Estimated by a model fitted to DFT

Calculations on a film of monoclinic CuAl(10$\bar{1}$) on cubic Ta(100) with estimated r2SCAN+rVV10 yield a separation work of 3.9 J/m^2. With estimated r2SCAN+rVV10, we obtain for Pm-3m Ti3AlC(100) on Pnma Sb2Se3(100) (remark: this method failed a lab check: work of separation) a separation work of 2.07 J/m^2. With estimated r2SCAN+rVV10, we obtain for P63/mcm Zr5Si3(10-10) on Pm-3m CoAl(110) a separation work of 4.03 J/m^2. Calculations on a film of hexagonal Sr(0001) on cubic YNi$_{2}$(111) with estimated r2SCAN+rVV10 yield a separation work of 1.61 J/m^2. Calculations on a film of monoclinic NbSb$_{2}$(20$\bar{1}$) on cubic Sr$_{3}$SnO(100) with estimated r2SCAN+rVV10 yield a separation work of 1.63 J/m^2. With estimated r2SCAN+rVV10, we obtain for P4/nmm ZrSiSe(001) on Pca21 HfO2(100) (remark: this method failed a lab check: work of separation) a separation work of 1.05 J/m^2. Calculations on a film of tetragonal MoSi$_{2}$(001) on cubic CaO(100) with estimated r2SCAN+rVV10 (remark: this method failed a lab check: work of separation) yield a separation work of 0.88 J/m^2. With estimated r2SCAN+rVV10, we obtain for a film of cubic Pt(100) on hexagonal Nb$_{2}$AlC(0001) a separation work of 6.79 J/m^2. With estimated r2SCAN+rVV10, we obtain for a film of cubic TiN(100) on hexagonal Pt$_{2}$Si$_{3}$(0001) a separation work of 1.52 J/m^2. With estimated r2SCAN+rVV10, we obtain for a film of tetragonal Ti$_{3}$Ge(110) on HfO$_{2}$(110) (Pca2$_{1}$) (remark: this method failed a lab check: work of separation) a separation work of 2.3 J/m^2. With estimated r2SCAN+rVV10, we obtain for a film of hexagonal MgB$_{2}$(10$\bar{1}$0) on trigonal Ta$_{2}$C(01$\bar{1}$1) a separation work of 5.3 J/m^2. With estimated r2SCAN+rVV10, we obtain for Ni(001) bonded to polar orthorhombic hafnia-type ZrO$_{2}$(110) (remark: this method failed a lab check: a work of adhesion's change between two substrates) an ideal work of separation (W$_{sep}$) of 2.09 J/m^2. Calculations on Au(111) bonded to CoSi$_{2}$(110) with estimated r2SCAN+rVV10 (remark: this method has passed no lab check, and failed one on pairs that react) yield an ideal work of separation (W$_{sep}$) of 2.52 J/m^2. With estimated r2SCAN+rVV10, we obtain for P63mc InN(10-10) on F-43m BeTe(100) a separation work of 2.07 J/m^2. With estimated r2SCAN+rVV10, we obtain for P4/mmm NbIr(100) on F-43m CuI(100) (remark: this method failed a lab check: work of separation) a separation work of 1.66 J/m^2. With estimated r2SCAN+rVV10, we obtain for a film of hexagonal TaB$_{2}$(10$\bar{1}$1) on rhombohedral TlSbTe$_{2}$(10$\bar{1}$4) (remark: this method failed a lab check: work of separation) a separation work of 1.24 J/m^2.